Learned estimates of DFT results for real and hypothetical materials.

Ba5Pd4Bi [P-4m2, tetragonal] was studied in ML-r²SCAN, where its shear modulus equals 13.8 GPa. amorphous As53Hf21P26 was studied in ML-r²SCAN (remark: a learned potential made the glass), where its static dielectric constant equals 18.4.